* ordered Al1.25Ga3.75Bi3S12 (space group P321, #150): ML-DFT (r2SCAN) me* 0.75 m_e
* MgFeSiO4 (space group Pnma, #62): ML-r2SCAN+U bulk modulus K 134 GPa
* YIr2/germanium(110) stack: ML-DFT (r2SCAN) interface energy E_int 0.31 J/m2
* KMo2(PO4)3 (space group F222, #22): ML-r2SCAN+U bulk modulus K 76 GPa
* R-3m MoB2(10-14) on F-43m CdTe(110): ML-r2SCAN+rVV10 with HSE06 band edges (remark: this method failed a lab check) n-SBH 0.11 eV
* Ce10Pu2C3I5N15 (space group Cmmm, #65): ML-DFT (r2SCAN) me* 14.8 m_e
* Ge4As2Te7(0001)/In4Sn3O12(100) heterointerface: ML-r2SCAN+rVV10 with HSE06 band edges band offset VBM(Ge4As2Te7) − VBM(In4Sn3O12) 2.86 eV
* K2HgO2(101) covered by silver(110), lattice match 3: ML-r2SCAN+rVV10 (remark: this method failed a lab check) separation work 0.55 J/m2
* ordered Mg0.5Cd0.25Zn0.25S (space group I-42m, #121), point defect Al(Zn): ML-hybrid DFT (HSE06) (remark: further charges may be stable) (0/+) defect level above the top of the valence band 3.44 eV
* Ti6Ir5Zn (space group C2/m, #12): ML-DFT (r2SCAN) modulus of rigidity 89 GPa
* ordered Rb0.5Na0.5ZnPO4 (space group P-3m1, #164), (10-12) surface, from the bulk band edges: ML-hybrid DFT (HSE06) VBM depth below vacuum 7.99 eV
* single-layer tungsten disulfide/zirconium silicon selenide interface: ML-r2SCAN+rVV10 with HSE06 band edges (remark: this method failed a lab check) n-SBH 1.16 eV